Machine-learning estimates, not calculations

TiAl3(001) [I4/mmm]/GdScO3(100) [Pnma] junction; ML-estimated r2SCAN+rVV10 (remark: this method failed a lab check: work of separation); work of separation: 1.84 J/m²
PaAs2(001) [P4/nmm]/Te(10-10) [P3121] junction; ML-estimated r2SCAN+rVV10 (remark: this method failed a lab check: work of separation); work of separation: 0.59 J/m²
Tm(0001) [P63/mmc]/InSb(111)A [F-43m] junction; ML-estimated r2SCAN+rVV10 (remark: this method failed a lab check: work of separation); work of separation: 2.25 J/m²
Xe(111) [Fm-3m]/MgTi2O5(110) [Cmcm] junction; ML-estimated r2SCAN+rVV10; work of separation: 0.18 J/m²